crystal; symmetry; system; method; remark; result
TiCu2P2; P63/mmc; -; ML-PBEsol with spin–orbit coupling; -; room-temperature resistivity 34.2 μΩ·cm
V2ZnC; P63/mmc; neutral C vacancy, C-rich; ML-DFT-r2SCAN; -; defect formation enthalpy ΔHf 3.00 eV
CuAu(101) on LiNbO3(11−20) (lithium niobate structure); -; -; ML-r²SCAN+rVV10; this method failed a lab check; interfacial work of separation 0.78 J/m2
CuGa₂/Si(110) contact; -; -; ML-DFT-r2SCAN; -; specific interfacial energy 0.78 J/m2
HgₓCd₁₋ₓSe (x = 0.4375)–Hg₀.₁₂₅Zn₀.₅₆₂₅Cd₀.₃₁₂₅Se heterointerface grown on GaAs(001); -; -; ML-HSE06 with spin–orbit coupling; this method failed a lab check; conduction-band edge of Hg₀.₁₂₅Zn₀.₅₆₂₅Cd₀.₃₁₂₅Se above that of Hg₀.₄₃₇₅Cd₀.₅₆₂₅Se 0.76 eV
thallium bismuth diselenide (TlBiSe₂); P4₂/mmc, #131; -; ML-DFT-HSE06; -; predicted electronic band gap 0.32 eV
GaNa₆P₃; P1̄, #2; at T = 300 K; ML-DFT-r2SCAN; -; monoisotopic lattice thermal conductivity 1.00 W/m-K
fcc palladium; -; dilute Rh impurity; ML-DFT-r2SCAN; -; ΔH_sol (elemental solute reference) 0.22 eV
CdBa₂Te₃; Cc, #9; antisite Cd on the Te sublattice; ML-DD-RSH-CAM; further charges may be stable; charge-state transition level (-1/0) referenced to the VBM 2.26 eV
C₇H₅F₂NO₂; P2₁2₁2₁, #19; -; ML-DFT-HSE06; -; predicted electronic band gap 4.60 eV
non-crystalline Ca–Al–O (23.7 at.% Ca, 21 at.% Al and 55.3 at.% O); -; -; ML-DFT-r2SCAN; a learned potential made the glass; total dielectric constant (electronic + ionic) 10.9
Bi(0001)/NiSi(210); -; -; ML-r²SCAN+rVV10; this method failed a lab check; interfacial work of separation 1.06 J/m2
Al₂AgY₅; I4/mcm, #140; -; ML-DFT-r2SCAN; -; plasma frequency ωp 1.82 eV
vanadium digermanide (VGe₂); Pnma, #62; (102) surface plane; ML-RPBE; -; DFT-RPBE COOH adsorption energy -0.62 eV
Ni₆CrV; Pmm2, #25; V/Ni site exchange, charge: 0; ML-DFT-r2SCAN; -; defect formation energy E_form of a closely spaced antisite pair 0.57 eV
RhPb₂/Si(111) contact, with In segregation; -; -; ML-DFT-r2SCAN; -; specific interfacial energy 0.15 J/m2